Machine-learning estimates, not calculations

compound & space group & case & functional & remark & result \\
\hline
C & Fd-3m, No. 227 & S–Zn defect pair (S_{C}–Zn_{C}) & estimated HSE06 & shallow levels aren't counted & transition level below conduction band (0/-1) 0.61 eV \\
InGaZnO4 & P2/m, No. 10 & Be–In defect pair (Be_{Zn}–In_{Ga}), ordered alloy & estimated HSE06 & shallow levels aren't counted & transition level above valence band (+1/0) 0.33 eV \\
α-quartz GeO2 & - & diffusion of interstitial Ag, net charge 0 & estimated HSE06 & - & migration barrier 0.18 eV \\
diamond cubic Si & Fd-3m & interstitial Mn next to interstitial Ni & estimated HSE06 & - & binding energy (positive if they attract) (Mn_i(+2) + Ni_i(0) → Mn_i–Ni_i(+2)) 0.22 eV \\
anatase (TiO2) & - & N–Na defect pair (N_{O}–Na_{Ti}) & estimated HSE06 & shallow levels aren't counted & transition level above valence band (+2/-1) 2.55 eV \\
β-Si3N4 & P63/m & Ga on N's site next to Hf on Si's site & ML-estimated HSE06 & shallow levels aren't counted & transition level above valence band (+1/0) 2.19 eV \\
GaP & - & Hf–Ga defect pair (Hf_{Ga}–Ga_{i}) & ML-HSE06 & - & binding energy (positive if they attract) (between neutral defects) 1.27 eV \\
monoclinic ZrO2 & P21/c & N on O's site next to Re on Zr's site & surrogate HSE06 & - & binding energy (positive if they attract) (N_O(-1) + Re_Zr(-2) → N_O–Re_Zr(-3)) -0.29 eV \\